(001)-oriented Ag1 Cu10 Ir2 Ni11 surface [P4/mmm] by ML-r2SCAN → r²SCAN adsorption energy of N 0.9 eV
(210)-oriented B5 Fe1 Mn4 surface [Pnma] by ML-RPBE → DFT (RPBE) adsorption energy for N* -0.5 eV
(001)-oriented Cr4 Ir1 Ni2 Se10 surface [P21/m] by an ML model of the study of adsorption in HSE06+D4 (starting from r2SCAN+rVV10's structures) → ΔE_ads of O (HSE06-D4) 1.3 eV
Sm3Nb7VAg8Au3 [Pmc21], (010) surface by ML-RPBE → DFT (RPBE) adsorption energy for H* -0.4 eV
ZnNiAs [Pnma], (210) surface by ML-RPBE → DFT (RPBE) adsorption energy for H* -0.1 eV
(11-20)-oriented C2 Tc3 W1 surface [P63/mmc] by ML-r2SCAN → r²SCAN adsorption energy of O -1.7 eV
(0001)-oriented C1 Ni3 surface [P6322] by ML-RPBE → DFT (RPBE) adsorption energy for H* -0.6 eV
(310)-oriented As4 Fr3 Mg3 Sb3 Te6 surface [C2/m] by ML-r2SCAN → r²SCAN adsorption energy of S -0.4 eV
(10-14)-oriented C2 Pa1 Y1 surface [R-3m] by an ML model of the study of adsorption in HSE06+D4 (starting from r2SCAN's structures) → adsorption energy E_ads of H2O calculated using HSE06 with the D4 dispersion correction -0.8 eV
(001)-oriented Ge5 Ni36 Pd12 Sn15 surface [P4/n] by ML-r2SCAN → r²SCAN adsorption energy of O 1.3 eV
K8LiAg9Te7 [R-3], (21-31) surface by an ML model of the study of adsorption in HSE06 (starting from r2SCAN's structures) → HSE06-calculated hydrogen adsorption energy ΔE_H 0.1 eV
Ta3Fe2Rh [P4/mmm], (103) surface by ML-RPBE → DFT (RPBE) adsorption energy for S* -3.0 eV
(001)-oriented N2 O6 Pd1 surface [Pc] by an ML model of the study of adsorption in HSE06 (starting from r2SCAN's structures) → ΔE_ads(NH3) at the HSE06 level -1.1 eV
(010)-oriented S3 Se1 Sn1 Sr3 surface [Cm] by ML-BEEF-vdW, on RPBE's structures → E_ads(H) from BEEF-vdW 0.9 eV
Sb2As [P-3m1], (10-12) surface by an ML model of the study of adsorption in HSE06 (starting from r2SCAN's structures) → HSE06-calculated nitrogen adsorption energy ΔE_N 1.7 eV
(210)-oriented Be1 Cu1 Sb1 surface [F-43m] by ML-RPBE → OOH adsorption energy (RPBE) 2.7 eV
(001)-oriented Cr2 O15 Ti7 surface [C2/m] by ML-r2SCAN → r²SCAN adsorption energy of F -2.0 eV
Sc3Mg2 [P4/mmm], (001) surface by ML-RPBE → DFT (RPBE) adsorption energy for H* -0.7 eV
(130)-oriented N3 Sc2 Zr1 surface [Immm] by ML-r2SCAN → r²SCAN adsorption energy of H 0.1 eV
(110)-oriented Mn1 Re1 Ta2 surface [Fm-3m] by ML-RPBE → OOH adsorption energy (RPBE) 1.9 eV
(121)-oriented Au4 Hf1 Ti1 Zr4 surface [P4/m] by an ML model of the study of adsorption in HSE06+D4 (starting from r2SCAN's structures) → ΔE_ads of H (HSE06-D4) -1.3 eV
Cs10Ca2Lu2Sb2O7 [R-3m], (10-14) surface by ML-r2SCAN → H2O adsorption energy (r2SCAN) -0.9 eV
Ir2SGa [Fm-3m], (110) surface by ML-RPBE → DFT (RPBE) adsorption energy for H* -0.3 eV
NbRh3B [Pm-3m], (100) surface by ML-r2SCAN → r²SCAN adsorption energy of O -1.6 eV